Surrogate-model predictions

| Formula | Case | Method | Binding energy for (Ti_Hf-Na_i)[+] formed from Ti_Hf[0] + Na_i[+] (energy released on pairing) [eV] |
|---|---|---|---|
| monoclinic HfO2 | Ti–Na complex (Ti_Hf–Na_i) | ML-HSE06 | 0.38 |